Machine-learning estimates, not calculations

With estimated hybrid DFT (HSE06), we obtain for a tantalum-for-aluminum substitution complexed with a zirconium-for-aluminum substitution (Ta_{Al}–Zr_{Al}) in wurtzite aluminum nitride (space group P63mc, hexagonal) (remark: shallow levels aren't counted) a transition level ε(2+/+) measured down from the CBM of 2.23 eV.
Calculations on a zinc-for-titanium substitution complexed with a nickel interstitial defect (Zn_{Ti}–Ni_{i}) in rutile titanium dioxide with surrogate hybrid DFT (HSE06) (remark: shallow levels aren't counted) yield a transition level ε(0/-) measured down from the CBM of 1.5 eV.
With surrogate hybrid DFT (HSE06), we obtain for a fluorine monovacancy complexed with a potassium interstitial defect (V_{F}–K_{i}) in fluorite calcium fluoride (remark: shallow levels aren't counted) a donor ionization energy (+/0) of 1.9 eV.
Calculations on B on C's site next to Cl on C's site in 3C-SiC (space group F-43m) with ML-estimated hybrid DFT (HSE06) (remark: shallow levels aren't counted) yield a donor ionization energy (+/0) of 0.16 eV.
With ML-hybrid DFT (HSE06), we obtain for C on O's site next to Re on Hf's site in HfO2 (space group Pca21) (remark: shallow levels aren't counted) a transition level ε(5-/7-) measured down from the CBM of 0.21 eV.